Surrogate-model predictions

[ML-estimated r2SCAN+rVV10] ThTe (110) [Pm-3m]/Y3TaO7 (100) [C222_1] interface (remark: this method failed a lab check: work of separation): work of separation W_sep = 1.52 J/m²
[ML-estimated r2SCAN+rVV10] Ge (110) [Fd-3m]/CuInSe2 (110) [I-42d] interface: work of separation W_sep = 1.55 J/m²
[ML-estimated r2SCAN+rVV10] Ag2F (10-10) [P-3m1]/Pd3Te2 (010) [Cmcm] interface: work of separation W_sep = 1.32 J/m²
[ML-estimated r2SCAN+rVV10] Ti6O (10-10) [P-31c]/La2Si2O7 (001) [P2_1/c] interface (remark: this method failed a lab check: work of separation): work of separation W_sep = 1.84 J/m²